Predictions of a model fitted to DFT for known or invented materials (not first-principles results)

We ran ML-r2SCANh on Tm3Bi8InTa4O28 (P2/m) and found that its ΔE_f is -2.38 eV per atom. We ran ML-r2SCAN+U on a (210)-oriented surface of elpasolite Rb₂NaErF₆ (from the bulk band edges) (remark: 4f levels left out) and found that its ionization potential is 7.58 eV. We ran ML-r2SCAN+rVV10 on Tl₂SbSe₃ (C2/m) and found that its predicted band-gap energy is 0.20 eV. We ran ML-r²SCAN on CaFeBRh (P2/m) and found that its plasma frequency ω_p is 2.53 eV. When the (001) surface of Mg31Ga22Ag12Pt7 (P-4m2) is calculated with ML-r²SCAN, the E_vac − E_F is 3.93 eV. We ran ML-r2SCAN+rVV10 on Co(0001) on TiAl-terminated Ti₃AlN(001) (remark: this method failed a lab check) and found that its interfacial work of separation is 3.80 J/m². We ran ML-r²SCAN on amorphous Si55Al45 oxynitride with 36% N (remark: a learned potential made the glass) and found that its formation energy E_f is -2.25 eV per atom. We ran ML-r²SCAN on LaNi₄Ir (F4̄3m) and found that its plasma frequency ω_p is 2.82 eV.